{"formula": "Sc6In2WN", "sg": "R3m, No. 160", "xc": "ML-r2SCAN", "stiffness coefficient c44 [GPa]": 59.7}
{"formula": "LiZr3Ag2", "sg": "Fmm2, No. 42", "xc": "ML-r2SCAN", "stiffness coefficient c44 [GPa]": 44.1}
{"formula": "Hf2ScCuAl3Ge2", "sg": "Amm2, No. 38", "xc": "ML-r2SCAN", "stiffness coefficient c44 [GPa]": 74.3}
{"formula": "AgGaSiS4", "sg": "I-4, No. 82", "xc": "ML-r2SCAN+rVV10 and r2SCAN", "stiffness coefficient c44 [GPa]": 26.7}
{"formula": "SrBi6S4", "sg": "R-3m, No. 166", "xc": "ML-r2SCAN", "stiffness coefficient c44 [GPa]": 15.1}
{"formula": "Ni2BS3", "sg": "Cc", "xc": "ML-r2SCAN", "stiffness coefficient c44 [GPa]": 54.0}
{"formula": "Ba2Mg6InCu", "sg": "Imm2, No. 44", "xc": "ML-r2SCAN", "stiffness coefficient c44 [GPa]": 18.2}
{"formula": "YHfPO6", "sg": "P-31c, No. 163", "xc": "ML-r2SCAN", "stiffness coefficient c44 [GPa]": 87.0}
{"formula": "LaMgNi", "sg": "P-62m, No. 189", "xc": "ML-r2SCAN", "stiffness coefficient c44 [GPa]": 27.0}
{"formula": "Al14GaFeSiB2", "sg": "Amm2, No. 38", "xc": "ML-r2SCAN", "stiffness coefficient c44 [GPa]": 60.0}
{"formula": "Co6O7F5", "sg": "C2", "xc": "ML-r2SCAN+U", "stiffness coefficient c44 [GPa]": 81.9}
{"formula": "Ca3Mg3Zn7Ga7", "sg": "C2/m, No. 12", "xc": "ML-r2SCAN", "stiffness coefficient c44 [GPa]": 41.4}
{"formula": "Ni3Cu3Nb2", "sg": "Pmmm, No. 47", "xc": "ML-r2SCAN", "stiffness coefficient c44 [GPa]": 108.6}
{"formula": "FSrPdSi", "sg": "R3m, No. 160", "xc": "ML-r2SCAN+rVV10", "stiffness coefficient c44 [GPa]": 24.7}
{"formula": "Pd5CdP", "sg": "P4/mmm, No. 123", "xc": "ML-r2SCAN", "stiffness coefficient c44 [GPa]": 52.2}
{"formula": "Mn7(AsO4)6", "sg": "P-1, No. 2", "xc": "ML-r2SCAN+U", "stiffness coefficient c44 [GPa]": 40.2}
{"formula": "CCuSi2", "sg": "P4/nmm, No. 129", "xc": "ML-r2SCAN", "stiffness coefficient c44 [GPa]": 83.5}
{"formula": "RbBa2YTe4", "sg": "Cmmm, No. 65", "xc": "ML-r2SCAN+rVV10 and r2SCAN", "stiffness coefficient c44 [GPa]": 14.1}
{"formula": "Mg20Zn4Pd6Au7", "sg": "P-42m, No. 111", "xc": "ML-r2SCAN", "stiffness coefficient c44 [GPa]": 42.2}
{"formula": "SeGa3", "sg": "P63/mmc, No. 194", "xc": "ML-r2SCAN", "stiffness coefficient c44 [GPa]": 17.6}
{"formula": "SrAsF3", "sg": "P1, No. 1", "xc": "ML-r2SCAN+rVV10", "stiffness coefficient c44 [GPa]": 13.3}
{"formula": "SrBi2", "sg": "Cmmm, No. 65", "xc": "ML-r2SCAN", "stiffness coefficient c44 [GPa]": 18.4}
{"formula": "LaThSi3", "sg": "Cmcm, No. 63", "xc": "ML-r2SCAN", "stiffness coefficient c44 [GPa]": 53.8}
{"formula": "Na2SrP4O12", "sg": "I-4, No. 82", "xc": "ML-r2SCAN", "stiffness coefficient c44 [GPa]": 25.8}